Machine-learning estimates (not calculations).

ML-r2SCAN run on Cu2CaK4O4 (P-1) finished: electronic permittivity by r2SCAN = 3.21
ML-HSE06 run on SnCoInO5 (C2/c) finished: electronic permittivity = 4.30
ML-HSE06 run on Be15ZnO16 (P3m1) finished: electronic permittivity = 2.96
ML-HSE06 run on Ca2Si3S2O6 (P2) finished: electronic permittivity = 3.07
ML-HSEsol run on Rb2Hg3S2Br4 (C2/m) finished: electronic permittivity = 3.78
ML-r²SCAN+U and HSE06 run on Cr2AlAm2YO12 (P1) finished: electronic permittivity = 4.71
ML-HSE06 run on VTlP2S7 (C2) finished: electronic permittivity = 5.55
ML-r2SCAN run on MgRbCsBr4 (P222_1) finished: electronic permittivity by r2SCAN = 2.61
ML-r2SCAN run on Sr2K3H7 (I4/mmm) finished: electronic permittivity = 2.82
ML-HSE06 run on thallium indium diselenide (TlInSe2) (I4/mcm) finished: electronic permittivity = 8.3
ML-HSE06 run on AuGaTl2NaF9 (Pc) finished: electronic permittivity = 2.68
ML-r2SCAN run on Sn4Al4SrBaO16 (P-3) finished: electronic permittivity by r2SCAN = 3.16
ML-r2SCAN run on Ca2GeCO6 (P-1) finished: electronic permittivity = 3.14
ML-r²SCAN and r²SCAN+rVV10 run on Ba5HgTe2PdS2 (Immm) finished: electronic permittivity = 7.65
ML-HSE06 run on U2Cs5S4Br9 (Immm) finished: electronic permittivity = 3.23
ML-r²SCAN+U and PBEsol+U run on KMn2O9HP2 (P2_1/m) finished: electronic permittivity = 3.76